# Estimates from a network trained on simulations for known or invented materials

crystal; symmetry; system; functional; remark; result
orthorhombic AgFeO3Pd; Pnma; -; ML-r2SCAN; -; position of the strongest infrared absorption band 490 cm^-1
monoclinic Cu2Np2S3Se; C2; vacancy on the Se sublattice (VSe), optimal growth conditions for forming the defect; ML-r2SCAN with HSE06 band edges; further charges may be stable; formation energy in the +2 charge state with the Fermi level at the valence band maximum 1.06 eV